amorphous Si79Zr21 oxynitride with 42% N by ML-r²SCAN (remark: a learned potential made the glass) -> low-frequency dielectric constant 9
amorphous Si63B33Al4 oxide by ML-r²SCAN (remark: a learned potential made the glass) -> low-frequency dielectric constant 3.7
a-Si0.82Al0.18OxNy (N/(N+O) = 0.08) by ML-r²SCAN (remark: a learned potential made the glass) -> low-frequency dielectric constant 4.6
amorphous 51.8ZrO₂·20.5Al₂O₃·27.7SrO by ML-r²SCAN (remark: a learned potential made the glass) -> low-frequency dielectric constant 15
amorphous Ta₃₂As₃₀Se₃₈ by ML-r²SCAN (remark: a learned potential made the glass) -> low-frequency dielectric constant 17
amorphous 52.7Ga₂O₃·47.3SiO₂ by ML-r²SCAN (remark: a learned potential made the glass) -> low-frequency dielectric constant 8
amorphous Ta₃₅B₄₉Se₁₆ by ML-r²SCAN (remark: a learned potential made the glass) -> low-frequency dielectric constant 17
amorphous 78WO₃·22PbO by ML-r²SCAN (remark: a learned potential made the glass) -> low-frequency dielectric constant 13
amorphous Si74B21Ti5 oxide by ML-r²SCAN (remark: a learned potential made the glass) -> low-frequency dielectric constant 3.9
amorphous 58.7In₂O₃·22.2MgO·19SnO₂ by ML-r²SCAN (remark: a learned potential made the glass) -> low-frequency dielectric constant 15
amorphous Ge₂₃Sb₃Te₆₅Se₉ by ML-r²SCAN (remark: a learned potential made the glass) -> low-frequency dielectric constant 26
amorphous 37.7SnO₂·36.6ZnO·14.3In₂O₃·11.4SiO₂ by ML-r²SCAN (remark: a learned potential made the glass) -> low-frequency dielectric constant 14
amorphous In41Zn37Sb22 oxide by ML-r²SCAN (remark: a learned potential made the glass) -> low-frequency dielectric constant 15
amorphous 73.9B₂O₃·26.1CaO by ML-r²SCAN (remark: a learned potential made the glass) -> low-frequency dielectric constant 5.4
amorphous Al₀.₅₂Zn₀.₄₈O₀.₃₄₄N₀.₆₁₁ by ML-r²SCAN (remark: a learned potential made the glass) -> low-frequency dielectric constant 12
amorphous 25La₂O₃·40TiO₂·35SiO₂ by ML-r²SCAN (remark: a learned potential made the glass) -> low-frequency dielectric constant 18
amorphous 49.1SiO₂·28.2ZnO·11Na₂O·11.7Al₂O₃ by ML-r²SCAN (remark: a learned potential made the glass) -> low-frequency dielectric constant 6.8
amorphous P82Hf15Zr3 oxide by ML-r²SCAN (remark: a learned potential made the glass) -> low-frequency dielectric constant 6.0
amorphous 29.1Ta₂O₅·43.7BaO·23.8ZrO₂·3.3In₂O₃ by ML-r²SCAN (remark: a learned potential made the glass) -> low-frequency dielectric constant 16
amorphous 44.6ZrO₂·41.1SrO·14.3Al₂O₃ by ML-r²SCAN (remark: a learned potential made the glass) -> low-frequency dielectric constant 15
amorphous 77.2SiO₂·16.9ZrO₂·5.8B₂O₃ by ML-r²SCAN (remark: a learned potential made the glass) -> low-frequency dielectric constant 5.1
amorphous Ge₅₀As₁₀S₄₀ by ML-r²SCAN (remark: a learned potential made the glass) -> low-frequency dielectric constant 18
amorphous Ge₁₉Te₄₅Se₃₆ by ML-r²SCAN (remark: a learned potential made the glass) -> low-frequency dielectric constant 16
amorphous Al91H6O3 at 2.207 g/cm³ by ML-r²SCAN (remark: a learned potential made the glass) -> low-frequency dielectric constant 15